Formula & Symmetry & System & Functional & E$_f$ (close antisite pair) [eV] \\
\hline
Mo8 V3 & C2/m, no. 12 & V/Mo site exchange, charge: 0 & ML-r²SCAN & 0.0 \\
C$_{13}$H$_{18}$N$_2$O$_7$ & P1, no. 1 & H/O site exchange, charge: 0 & ML-r2SCAN+rVV10 & 1.2 \\
Sr3MoO6 & P21/c & Sr and Mo on each other's sites, charge: 0 & ML-r²SCAN & 4.1 \\
Ag3 As2 & R3m, no. 160 & Ag/As site exchange, charge: 0 & ML-r²SCAN & 0.7 \\
Al1 O6 Sn1 Ta1 & P2$_1$2$_1$2, no. 18 & Al/Ta site exchange, charge: 0 & ML-r²SCAN & 0.8 \\
Ca19 In8 N7 & Fm-3m, no. 225 & Ca/In site exchange, charge: 0 & ML-r²SCAN & 2.9 \\
Co2 Tc1 Zn1 & I4/mmm, no. 139 & Tc/Co site exchange, charge: 0 & ML-r²SCAN & 0.3 \\
Cd1 Mg2 S3 & Fdd2, no. 43 & Cd/Mg site exchange, charge: 0 & ML-r²SCAN & 0.0 \\
Ga1 S3 Si1 & P-31m, no. 162 & Ga/Si site exchange, charge: 0 & ML-r2SCAN+rVV10 & 1.6 \\
Ir3 Pt5 & P4/mmm, no. 123 & Ir/Pt site exchange, charge: 0 & ML-r²SCAN & 0.0 \\
FeAlSi & Cmce & Al and Fe on each other's sites, charge: 0 & ML-r²SCAN & 1.7 \\
B2 Ge1 Mo5 & I4/mcm, no. 140 & B/Ge site exchange, charge: 0 & ML-r²SCAN & 1.8 \\